Machine-learning estimates, not calculations

Compound, Symmetry, Case, Method, Remark, Result
baddeleyite-type hafnium oxide, -, Li_i-Fe_Hf pair, surrogate DFT-HSE06, -, Eb for Fe_Hf^{-} + Li_i^{+} ⇌ (Fe_Hf–Li_i)^{0} (energy cost of separating the pair) 0.68 eV
3C-silicon carbide, -, "interstitial chromium diffusion, 3+ charge state", ML-predicted DFT-r2SCAN, -, migration barrier 3.18 eV
α-alumina, R-3c, Ta_Al-Sn_Al pair, ML-DFT-HSE06, shallow levels aren't counted, ε(-/2-) − Ev 7.52 eV